| Crystal | Symmetry | Theory | Abbe number |
|---|---|---|---|
| Pb₄H₈ClN₅ | P1̄, triclinic | ML-r²SCAN+rVV10 shifted to the HSE06 gap | 11.8 |
| N₇H₁₁Cl₃O | P1̄, triclinic | ML-r²SCAN+rVV10 shifted to the HSE06 gap | 35.6 |
| C₁₄H₂₄N₆O₁₂Se₂Zn | P1̄, triclinic | ML-r²SCAN+rVV10 shifted to the HSE06 gap | 24.5 |
| Ba₂FeH₆ | Fm3̄m, cubic | ML-r²SCAN shifted to the HSE06 gap | 23.6 |
| LiNiNbO4 | Pnn2 | ML-r²SCAN+U shifted to the HSE06 gap | 25.8 |
| C8H12Br2O4 | P21/c | ML-r²SCAN+rVV10 shifted to the HSE06 gap | 50.9 |
| ZnBeI₄ | I222, orthorhombic | ML-r²SCAN+rVV10 shifted to the HSE06 gap | 23.5 |
| K₈Li₄Tl₃InCl₂₄ | P6₃mc, hexagonal | ML-r²SCAN+rVV10 shifted to the HSE06 gap | 18.9 |
| FeSiSe₃ | P2₁/m, monoclinic | ML-r²SCAN+rVV10 shifted to the HSE06 gap | 7.8 |
| CaBi(PO₄)Cl₂ | C2, monoclinic | ML-r²SCAN+rVV10 shifted to the HSE06 gap | 33.1 |
| Ra₂Ga₂O₅ | Imma, orthorhombic | ML-r²SCAN shifted to the HSE06 gap | 26.1 |
| Na₂Nd₂SO₇ | C2, monoclinic | ML-r²SCAN shifted to the HSE06 gap | 51.9 |
| Tl2O2 | R3 | ML-r²SCAN shifted to the HSE06 gap | 6.7 |
| LiBaMnO3 | Cmcm | ML-r²SCAN+U shifted to the HSE06 gap | 23.7 |
| Tl₂ThI₂Cl₄ | I4/mmm, tetragonal | ML-r²SCAN+rVV10 shifted to the HSE06 gap | 19.7 |
| LiSnGaF₆ | P3̄1c, trigonal | ML-r²SCAN+U shifted to the HSE06 gap | 32.9 |
| Cs₂SiF₆ | Fm3̄m, cubic | ML-r²SCAN shifted to the HSE06 gap | 110 |
| RbK2TaO4 | I-42m | ML-r²SCAN shifted to the HSE06 gap | 46.2 |
| Sn2SiO4 | P-1 | ML-r²SCAN+rVV10 shifted to the HSE06 gap | 12.3 |
| Ga₂TaSbO₈ | Cmmm, orthorhombic | ML-r²SCAN shifted to the HSE06 gap | 34.8 |
| KNbMoO₆ | P3, trigonal | ML-r²SCAN shifted to the HSE06 gap | 22.0 |
| GdAlO₂(O₂) | Cm, monoclinic | ML-r²SCAN shifted to the HSE06 gap | 57.3 |
| NaMgH₃ | P6₃/mmc, hexagonal | ML-r²SCAN shifted to the HSE06 gap | 23.7 |
| KNdTi₂O₆ | C2/c, monoclinic | ML-r²SCAN shifted to the HSE06 gap | 35.4 |
| C₅H₈N₆OSe₂ | C2/c, monoclinic | ML-r²SCAN+rVV10 shifted to the HSE06 gap | 14.7 |
| BaGeWO₆ | P3̄1c, trigonal | ML-r²SCAN shifted to the HSE06 gap | 26.4 |
| Si₃H₁₄FInN₂O₆P₂ | P1̄, triclinic | ML-r²SCAN+rVV10 shifted to the HSE06 gap | 52.8 |
| Cu₂CoF₆ | C2/m, monoclinic | ML-r²SCAN+U shifted to the HSE06 gap | 29.6 |
| monoclinic KLuW₂O₈ | - | ML-r²SCAN shifted to the HSE06 gap | 31.8 |
| NaLiHfF₆ | P3̄1c, trigonal | ML-r²SCAN+rVV10 shifted to the HSE06 gap | 97 |
| ZnLaO₂I | P2₁/m, monoclinic | ML-r²SCAN+rVV10 shifted to the HSE06 gap | 25.9 |
| Ag3FeCl6 | P21/c | ML-r²SCAN+U shifted to the HSE06 gap | 6.3 |